{"formula": "glassy Ta2O5-Sc2O3 (31 mol% Sc2O3, balance Ta2O5)", "xc": "ML-r²SCAN+rVV10", "remark": "a learned potential made the glass", "Young's modulus [GPa]": 104}